ML estimates

interface between crystalline Nb3ScC4 and amorphous Al2O3, interfacial oxygen 2 nm⁻²
functional: ML-r2SCAN
remark: a learned potential made the glass
work of separation W_sep without relaxation: 3.01 J m⁻²

crystalline TaAlN2 on amorphous ZrO2
functional: ML-r2SCAN
remark: a learned potential made the glass
work of separation W_sep without relaxation: 2.73 J m⁻²

interface between crystalline W3Lu and amorphous ZrO2
functional: ML-r2SCAN
remark: a learned potential made the glass
work of separation W_sep without relaxation: 4.13 J m⁻²

interface between Nb3Zr and amorphous Al2O3
functional: ML-r2SCAN
remark: a learned potential made the glass
work of separation W_sep without relaxation: 3.13 J m⁻²

interface between crystalline Ni3W and amorphous HfO2, interfacial oxygen 7 nm⁻²
functional: ML-r2SCAN
remark: a learned potential made the glass
work of separation W_sep without relaxation: 2.74 J m⁻²

interface between Nb3Sb and amorphous HfSiO4
functional: ML-r2SCAN
remark: a learned potential made the glass
work of separation W_sep without relaxation: 0.65 J m⁻²

interface between crystalline Nb3TiN4 and amorphous Al2O3
functional: ML-r2SCAN
remark: a learned potential made the glass
work of separation W_sep without relaxation: 1.22 J m⁻²

interface between Nb3Ru and amorphous ZrO2, interfacial oxygen 2 nm⁻²
functional: ML-r2SCAN
remark: a learned potential made the glass
work of separation W_sep without relaxation: 3.52 J m⁻²

interface between crystalline RuC and amorphous HfSiO4
functional: ML-r2SCAN
remark: a learned potential made the glass
work of separation W_sep without relaxation: 0.98 J m⁻²

Cd3Al on amorphous ZrO2
functional: ML-r2SCAN
remark: a learned potential made the glass
work of separation W_sep without relaxation: 1.05 J m⁻²

interface between Ta3Cr and amorphous Al2O3
functional: ML-r2SCAN
remark: a learned potential made the glass
work of separation W_sep without relaxation: 2.93 J m⁻²

interface between Nb3Pb and amorphous HfSiO4
functional: ML-r2SCAN
remark: a learned potential made the glass
work of separation W_sep without relaxation: 0.56 J m⁻²

MgLa on amorphous Al2O3 with 7 O/nm² between them
functional: ML-r2SCAN
remark: a learned potential made the glass
work of separation W_sep without relaxation: 2.64 J m⁻²

interface between crystalline V3TiN4 and amorphous HfO2, interfacial oxygen 4.5 nm⁻²
functional: ML-r2SCAN
remark: a learned potential made the glass
work of separation W_sep without relaxation: 3.73 J m⁻²

interface between crystalline Mo3AlN4 and amorphous HfO2
functional: ML-r2SCAN
remark: a learned potential made the glass
work of separation W_sep without relaxation: 2.44 J m⁻²

interface between AuPb and amorphous HfSiO4
functional: ML-r2SCAN
remark: a learned potential made the glass
work of separation W_sep without relaxation: 0.21 J m⁻²